Estimates from a network trained on simulations for real and hypothetical materials (not calculations)

rock-salt KI(100) on a tetragonal Sr4As2O(001) substrate; ML-r²SCAN+rVV10 with HSE06 band edges; valence band offset Ev(KI) − Ev(Sr4As2O): -2.32 eV
V4ZnCoO12 [P2/c]; ML-r²SCAN+U; conduction-band effective mass: 6.7 m₀
rhombohedral KZn2(BO3)Br2 [R32, rhombohedral], vacant bromine site; ML-HSE06 (remark: further charges may be stable); transition level ε(+/0) measured from the VBM: 3.85 eV
β-In0.5Ga1.5O3/β-Al0.25Ga1.75O3 on β-Al1.5Ga0.5O3(−201); an ML model of a dielectric-dependent hybrid with spin–orbit coupling (remark: this method failed a lab check); valence band offset Ev(β-In0.5Ga1.5O3) − Ev(β-Al0.25Ga1.75O3): 0.40 eV